Estimated by a model fitted to DFT

formula & symmetry & system & theory & result \\
\hline
Si-I & - & pair made of a substitutional Mg dopant and a substitutional Sn dopant & ML-estimated HSE & E$_{b}$ for Mg$_{\mathrm{Si}}$ (q = 0) + Sn$_{\mathrm{Si}}$ (q = 0) ⇌ (Mg$_{\mathrm{Si}}$-Sn$_{\mathrm{Si}}$) (q = 0) (positive means attraction) 0.61 eV \\
α-Al$_{2}$O$_{3}$ & #167 & pair made of Li on the Al site and Li on the Al site & ML-HSE & E$_{b}$ for Fermi energy at the valence band edge (positive means attraction) 0.31 eV \\
HfZrO4 & Pc & La on Zr's site next to Ti on Zr's site, an ordered alloy & ML-HSE & E$_{b}$ for La$_{\mathrm{Zr}}$ (q = 0) + Ti$_{\mathrm{Zr}}$ (q = +1) ⇌ (La$_{\mathrm{Zr}}$-Ti$_{\mathrm{Zr}}$) (q = +1) (positive means attraction) 0.44 eV \\
quartz (SiO$_{2}$) & #154 & pair made of Ag on the Si site and an O vacancy defect & ML-HSE & E$_{b}$ for Ag$_{\mathrm{Si}}$ (q = -1) + v$_{\mathrm{O}}$ (q = +2) ⇌ (Ag$_{\mathrm{Si}}$-v$_{\mathrm{O}}$) (q = +1) (positive means attraction) 5.13 eV \\
Si$_{2}$N$_{2}$O & #36 & pair made of Re on the Si site and a N vacancy defect & ML-predicted HSE & E$_{b}$ for Fermi energy at the conduction band edge (positive means attraction) 1 eV \\
cubic diamond (C) & - & pair made of a substitutional K dopant and a substitutional Si dopant & ML-estimated HSE & E$_{b}$ for K$_{\mathrm{C}}$ (q = -3) + Si$_{\mathrm{C}}$ (q = 0) ⇌ (K$_{\mathrm{C}}$-Si$_{\mathrm{C}}$) (q = -3) (positive means attraction) -0.96 eV \\
rutile SnO$_{2}$ & #136 & pair made of Ca on the Sn site and F on the O site & ML-HSE & E$_{b}$ for Ca$_{\mathrm{Sn}}$ (q = 0) + F$_{\mathrm{O}}$ (q = +1) ⇌ (Ca$_{\mathrm{Sn}}$-F$_{\mathrm{O}}$) (q = +1) (positive means attraction) 0.94 eV \\
β-Ga$_{2}$O$_{3}$ & - & pair made of F on the O site and the Ga self-interstitial & surrogate HSE & E$_{b}$ for neutral defects (positive means attraction) 0.32 eV \\
alpha-quartz GeO$_{2}$ & #152 & pair made of P on the Ge site and an interstitial Ni atom & ML-HSE & E$_{b}$ for P$_{\mathrm{Ge}}$ (q = -1) + Ni$_{\mathrm{i}}$ (q = 0) ⇌ (P$_{\mathrm{Ge}}$-Ni$_{\mathrm{i}}$) (q = -1) (positive means attraction) 1.11 eV \\
wurtzite ZnO & - & pair made of F on the O site and Si on the O site & ML-HSE & E$_{b}$ for F$_{\mathrm{O}}$ (q = +1) + Si$_{\mathrm{O}}$ (q = +4) ⇌ (F$_{\mathrm{O}}$-Si$_{\mathrm{O}}$) (q = +5) (positive means attraction) -1.29 eV \\
wurtzite GaN & - & pair made of F on the N site and Sn on the Ga site & ML-predicted HSE & E$_{b}$ for F$_{\mathrm{N}}$ (q = +2) + Sn$_{\mathrm{Ga}}$ (q = +1) ⇌ (F$_{\mathrm{N}}$-Sn$_{\mathrm{Ga}}$) (q = +3) (positive means attraction) -1.38 eV \\
4H-SiC & #186 & pair made of Sb on the Si site and an interstitial O atom & ML-predicted HSE & E$_{b}$ for Fermi energy at mid-gap (positive means attraction) -0.06 eV \\
polar orthorhombic HfO$_{2}$ & #29 & pair made of In on the Hf site and Zr on the Hf site & estimated HSE & E$_{b}$ for In$_{\mathrm{Hf}}$ (q = 0) + Zr$_{\mathrm{Hf}}$ (q = 0) ⇌ (In$_{\mathrm{Hf}}$-Zr$_{\mathrm{Hf}}$) (q = 0) (positive means attraction) -0.01 eV \\
bixbyite In$_{2}$O$_{3}$ & #206 & pair made of Be on the In site and an interstitial H atom & surrogate HSE & E$_{b}$ for Be$_{\mathrm{In}}$ (q = -1) + H$_{\mathrm{i}}$ (q = +1) ⇌ (Be$_{\mathrm{In}}$-H$_{\mathrm{i}}$) (q = 0) (positive means attraction) 1.11 eV \\
diamond-cubic Ge & #227 & pair made of a substitutional Al dopant and a substitutional Te dopant & ML-estimated HSE & E$_{b}$ for Fermi energy at the conduction band edge (positive means attraction) 0.84 eV \\
ceria (CeO$_{2}$) & - & pair made of Y on the Ce site and a Ce vacancy defect & ML-HSE & E$_{b}$ for Y$_{\mathrm{Ce}}$ (q = -1) + v$_{\mathrm{Ce}}$ (q = 0) ⇌ (Y$_{\mathrm{Ce}}$-v$_{\mathrm{Ce}}$) (q = -1) (positive means attraction) 0.52 eV \\
wurtzite AlN & P63mc & Mn on Al's site next to Si on Al's site & ML-predicted HSE & E$_{b}$ for neutral defects (positive means attraction) 3.98 eV \\
zinc-blende GaAs & #216 & pair made of a Ga vacancy defect and an interstitial F atom & estimated HSE & E$_{b}$ for neutral defects (positive means attraction) 1.59 eV \\
zinc-blende SiGe & #216 & pair made of F on the Ge site and an interstitial C atom, ordered alloy structure & ML-estimated HSE & E$_{b}$ for Fermi energy at the valence band edge (positive means attraction) 2.46 eV \\
2H-WSe2 & P63/mmc & Hf on W's site next to interstitial H & ML-predicted HSE & E$_{b}$ for Fermi energy at mid-gap (positive means attraction) 1.12 eV \\
InGaZnO4 & P2/m & Fe on Zn's site next to Si on O's site, an ordered alloy & ML-HSE & E$_{b}$ for Fe$_{\mathrm{Zn}}$ (q = 0) + Si$_{\mathrm{O}}$ (q = -1) ⇌ (Fe$_{\mathrm{Zn}}$-Si$_{\mathrm{O}}$) (q = -1) (positive means attraction) 1.15 eV \\